Compound & Space group & Functional & Surface formation energy [J/m2] \\
\hline
C9Nb10 (11-4) surface & C2/m & ML-r²SCAN & 1.83 \\